Task: estimate the ML-r2SCAN meta-GGA result for SrCe2Se4 (I-42d, no. 122).
Answer: ε(0) 22.2